According to ML-r2SCAN meta-GGA, Ba14LiMg8Pd2Zn21 (space group P-3m1) has an interband ε2 (0.5 eV) of 80.
At the ML-r2SCAN meta-GGA level, AlHo4Mg6Os4 (space group Amm2) shows an interband ε2 (0.5 eV) of 70.